Surrogate-model predictions

| compound | symmetry | case | theory | remark | result |
|---|---|---|---|---|---|
| α-Al2O3 | R-3c | Mg at a site normally held by Al paired with Fe occupying one Al site at nearest-neighbour distance | estimated HSE06 | - | binding energy (attraction positive) for Fe_Al(+2) + Mg_Al(0) → Fe_Al–Mg_Al(+2) 0.43 eV |
| In2O3 | Ia-3 | niobium migration by the vacancy mechanism, bixbyite, on In's site, paired with a vacancy of In, charge -1 | surrogate HSE06 | - | energy barrier for diffusion (excluding formation) 3.16 eV |
| cubic InP | F-43m | V_In-Li_i complex | estimated HSE06 | - | binding energy (positive if they attract) (v_In(-1) + Li_i(+1) → v_In–Li_i(0)) 0.73 eV |
| β-Si3N4 | P63/m | complex of a Hf_Si substitution and substitutional Se on the N sublattice | ML-predicted HSE06 | - | binding energy with pair and constituents neutral 1.29 eV |
| wurtzite AlN | P63mc | Li occupying one Al site with substitutional Na on the Al site as its nearest neighbour | ML-predicted HSE06 | - | binding energy (positive if they attract) (Fermi level at the valence band's top) 0.92 eV |
| zinc-blende GaSb | - | interstitial Fe paired with interstitial Ga | ML-HSE06 | - | complex binding energy with E_F at the valence band's top -0.1 eV |
| rutile SnO2 | - | one Hf atom in place of a host Sn atom immediately neighbouring the Sb_Sn substitutional defect | ML-predicted HSE06 | - | equilibrium binding energy at mid-gap 0.07 eV |
| β-Ga2O3 | - | Zn on the Ga sublattice in the first coordination shell of the O interstitial | ML-predicted HSE06 | - | charge-neutral pair binding energy 1.29 eV |
| o-HfO2 | Pca21 | Ca on Hf's site next to Ti on Hf's site | ML-estimated HSE06 | - | energy lowering upon pairing, Ca_Hf(-2) + Ti_Hf(-1) → Ca_Hf–Ti_Hf(-3) -0.21 eV |
| zinc-blende ZnTe | - | V_Te-Li_i pair | ML-HSE06 | - | complex binding energy, v_Te(+2) + Li_i(+1) → v_Te–Li_i(+3) -0.56 eV |
| litharge-type SnO | - | nearest-neighbour pair of the I-on-O substitution and Ga at a site normally held by Sn | surrogate HSE06 | shallow levels aren't counted | +1/0 level relative to the VBM 0.09 eV |
| C | Fd-3m | nearest-neighbour pair of substitutional Sn on the C site and Hf at a site normally held by C | estimated HSE06 | - | binding energy when E_F lies at the valence band's top 1.39 eV |
| α-quartz SiO2 | - | Sb atom occupying a Si site next to a H interstitial | surrogate HSE06 | - | binding energy (positive if they attract) (Sb_Si(-1) + H_i(+1) → Sb_Si–H_i(0)) 3.07 eV |
| rhombohedral LaAlO3 | - | C-on-La substitution adjacent to Fe at a site normally held by La | ML-HSE06 | - | energy released by the reaction C_La(+1) + Fe_La(-1) → C_La–Fe_La(0) 0.94 eV |
| cubic BN | - | complex of substitutional Zn on the B sublattice and Zn at a B site | ML-HSE06 | shallow levels aren't counted | transition level below conduction band (0/-1) 4.74 eV |
| Ti | P63/mmc | Bi migration by the vacancy mechanism, hcp, on Ti's site, paired with a vacancy of Ti | ML-predicted r2SCAN | - | migration barrier 0.76 eV |
| YOF | R-3m | interstitial Ca diffusion, rhombohedral, charge +2 | estimated r2SCAN | - | activation energy for migration 1.94 eV |
| quartz-type GeO2 | - | Zr on the Ge sublattice and a vacancy left by a missing O atom on neighbouring sites | ML-predicted HSE06 | - | binding energy (attraction positive) for Zr_Ge(0) + v_O(+2) → Zr_Ge–v_O(+2) 0.85 eV |
| diamond-cubic Ge | Fd-3m | Ga on Ge's site next to Nb on Ge's site | ML-estimated HSE06 | - | binding energy, neutral complex from neutral partners 1.24 eV |
| Si2N2O | Cmc21 | C on N's site next to interstitial vanadium (V, which isn't a vacancy) | ML-HSE06 | - | Eb (> 0 is attractive) for (C_N–vanadiumᵢ) (q = -1) from C_N (q = -1) + vanadiumᵢ (q = 0) 0.42 eV |
| 4H-SiC | - | complex of interstitial fluorine and an extra, interstitial nitrogen atom | ML-HSE06 | shallow levels aren't counted | thermodynamic 0/-1 level above the valence band 2.01 eV |
| diamond cubic Si | - | nearest-neighbour pair of an interstitial Ni atom and one Cl atom in an interstitial position | ML-estimated HSE06 | shallow levels aren't counted | transition level above valence band (+1/0) 1.02 eV |
| ZrSiO4 | I41/amd | F_O-Fe_Zr pair | ML-predicted HSE06 | - | pair binding energy (F_O(+1) + Fe_Zr(+1) → F_O–Fe_Zr(+2)) -0.2 eV |
| rutile TiO2 | - | Si atom occupying a Ti site beside a Nb_Ti substitution | estimated HSE06 | shallow levels aren't counted | ε(+1/0) − E_V 3.19 eV |
| HfZrO4 | Pc | B on Hf's site next to Mn on Zr's site, an ordered alloy | ML-predicted HSE06 | - | binding energy in the neutral charge state 0.91 eV |
| zinc-blende GaP | - | N_P-V_P pair with charge +1 | estimated HSE06 | - | rate-limiting migration barrier 2.81 eV |
| GaAs | F-43m | oxygen migration by the interstitial mechanism, zinc-blende, charge 0 | ML-r2SCAN | - | energy barrier for diffusion (excluding formation) 1.82 eV |
| hexagonal La2O3 | P-3m1 | first-neighbour pair formed by the Ti_La substitutional defect and one Hf atom in place of a host La atom | ML-predicted HSE06 | - | binding energy (positive if they attract) (Hf_La(+1) + Ti_La(-1) → Hf_La–Ti_La(0)) 0.34 eV |
| CuAu-type InGaAs2 | - | iron replacing a gallium atom paired with magnesium in place of one gallium atom, an ordered alloy | ML-predicted HSE06 | shallow levels aren't counted | CBM-referenced depth of ε(0/-1) 0.49 eV |
| monoclinic ZrO2 | - | complex of a boron atom occupying a zirconium site and a F_O substitution | ML-estimated HSE06 | shallow levels aren't counted | ε(-1/-2) measured down from the conduction band edge 0.26 eV |
| cubic Y2O3 | Ia-3 | Na occupying one Y site next to one Zr atom in place of a host Y atom | ML-HSE06 | shallow levels aren't counted | transition level above valence band (+1/0) 0.75 eV |
| molybdenite (MoS2) | P63/mmc | nearest-neighbor pair of a carbon interstitial and beryllium substituting for molybdenum | surrogate HSE06 | - | complex binding energy, Be_Mo(-1) + C_i(+1) → Be_Mo–C_i(0) 3.33 eV |